These calculated values have been blurred a little, so none is exact

| Crystal | Symmetry | Case | Functional | Remark | Result |
|---|---|---|---|---|---|
| hexagonal La2O3 | - | N occupying one O site next to N substituting for O | approximate HSE06 | a level of N_O–N_O may be missing | pair binding energy for a Fermi level at the conduction band's bottom -0.33 eV |
| germanium | - | Al on the Ge sublattice with a single Ga atom replacing Ge as its nearest neighbour | approximate HSE06 | Al_Ge–Ga_Ge(0) may not be converged | energy released by the reaction Al_Ge(-1) + Ga_Ge(-1) + 2 h⁺ → Al_Ge–Ga_Ge(0) -0.29 eV |
| monoclinic HfO2 | - | Nb_Hf-Sn_Hf complex | approximate HSE06 | - | binding energy (positive if they attract) (Fermi level at the host's own trapped hole's level) 0.25 eV |
| monoclinic ZrO2 | - | germanium at a zirconium site paired with strontium in place of one zirconium atom | approximate HSE06 | the host may rearrange around Ge_Zr–Sr_Zr(+1); a lower state of Ge_Zr–Sr_Zr(+1) may be missing; the host may rearrange around Sr_Zr(0) | charge-conserving binding energy for Ge_Zr(+1) + Sr_Zr(0) → Ge_Zr–Sr_Zr(+1) 0.82 eV |
| α-Al2O3 | - | Si on Al's site next to Y on Al's site | approximate HSE06 | Si_Al–Y_Al(-3) may not be converged; some electrons of Si_Al–Y_Al(-3) may be the host's own; some electrons of Si_Al(-3) may be the host's own | binding energy (positive if they attract) (Si_Al(-3) + Y_Al(0) → Si_Al–Y_Al(-3)) 1.04 eV |
| zinc-blende ZnS | - | complex of substitutional Ag on the Zn sublattice and Na at a Zn site | approximate HSE06 | - | binding energy (positive if they attract) (Ag_Zn(-1) + Na_Zn(-1) → Ag_Zn–Na_Zn(-2)) -0.82 eV |
| orthorhombic Si2N2O | - | H_i interstitial beside a vacant Si site | approximate HSE06 | v_Si–H_i(-3) may not be converged; the host may rearrange around v_Si(-2); v_Si can rearrange into a lower defect | energy released by the reaction v_Si(-2) + H_i(-1) → v_Si–H_i(-3) 4.58 eV |
| h-BN | P63/mmc | substitutional Si on the B sublattice paired with a H interstitial | approximate HSE06 | - | binding energy with pair and constituents neutral 3.55 eV |
| crystalline InGaZnO4, with Ga and Zn ordered in rows | - | nearest-neighbour configuration of the Sn-on-Ga substitution and one Ga atom in place of a host Zn atom | approximate HSE06 | - | binding energy, neutral complex from neutral partners 0.44 eV |
| wurtzite AlN | P63mc | nearest-neighbour pair of Li substituting for Al and Zn on the Al sublattice | approximate HSE06 | - | binding energy (positive if they attract) (Li_Al(+1) + Zn_Al(0) → Li_Al–Zn_Al(+1)) 0.43 eV |
| β-Si3N4 | P63/m | nearest-neighbor pair of an O_i interstitial and Al on the Si site | approximate HSE06 | the host may rearrange around Al_Si–O_i(-3); the host may rearrange around O_i(-2) | binding energy with the Fermi level at the conduction band's bottom -0.44 eV |
| rock-salt MgO | - | single Mg vacancy next to the Na-on-Mg substitution | approximate HSE06 | - | Fermi-level-dependent binding energy at the valence band's top 0.86 eV |
| cubic Y2O3 | Ia-3 | H interstitial beside a V_Y vacancy | approximate HSE06 | - | binding energy when E_F lies at the conduction band's bottom -0.63 eV |
| ZnTe | F-43m | nearest-neighbor pair of a V_Te vacancy and Al in place of one Zn atom | approximate HSE06 | Al_Zn–v_Te can rearrange into a lower defect; v_Te can rearrange into a lower defect | binding energy at E_F = mid-gap 0.49 eV |
| Hf0.5Zr0.5O2 in hafnia's polar orthorhombic form, with Hf and Zr in alternate (001) planes | - | Si substituting for Hf paired with substitutional Sr on the Hf sublattice | approximate HSE06 | the host may rearrange around Si_Hf–Sr_Hf(0) | binding energy of the neutral pair 1.62 eV |
| 4H-SiC | P63mc | vanadium (V, which isn't a vacancy) on Si's site next to interstitial F | approximate HSE06 | - | pair binding energy ((vanadium_Si-F_i)^× from vanadium_Si^• + F_i′, energy cost of separating the pair) 0.78 eV |
| C | Fd-3m | 1NN complex of P substituting for C with the B-on-C substitution | approximate HSE06 | - | binding energy (positive if they attract) (B_C(-1) + P_C(+1) → B_C–P_C(0)) 0.95 eV |
| alpha-quartz GeO2 | P3121 | nearest-neighbour configuration of Al substituting for Ge and a single O vacancy | approximate HSE06 | - | charge-conserving binding energy for Al_Ge(-1) + v_O(+1) → Al_Ge–v_O(0) 1.39 eV |
| HfSiO4 | I41/amd | complex of Al substituting for Si and N substituting for O | approximate HSE06 | the host may rearrange around Al_Si–N_O(+2) | binding energy (positive if they attract) (Al_Si(0) + N_O(+2) → Al_Si–N_O(+2)) 3.23 eV |
| silicon | - | Se occupying one Si site directly beside B on the Si sublattice | approximate HSE06 | - | binding energy of the complex formed via B_Si(-1) + Se_Si(+2) → B_Si–Se_Si(+1) 0.4 eV |
| zinc-blende InP | F-43m | single Zn atom replacing In with Se occupying one P site as its nearest neighbour | approximate HSE06 | - | pair binding energy (Se_P(+1) + Zn_In(-1) → Se_P–Zn_In(0)) 0.54 eV |
| tetragonal SrTiO3 | - | nearest-neighbor pair of a H atom at an interstitial site and a V_Sr vacancy | approximate HSE06 | sensitive to the host's soft mode; the perfect host can distort, which the reference lacks | binding energy for E_F pinned at mid-gap 0.82 eV |
| zircon (ZrSiO4) | - | La occupying one Zr site in the first coordination shell of one H atom in an interstitial position | approximate HSE06 | - | equilibrium binding energy at mid-gap 0.61 eV |
| beta-Ga2O3 | C2/m | nearest-neighbour configuration of one N atom in place of a host O atom and a single C atom replacing O | approximate HSE06 | C_O–N_O(+4) may not be converged; the host may rearrange around C_O–N_O(+4) | energy released by the reaction C_O(+4) + N_O(0) → C_O–N_O(+4) 0.79 eV |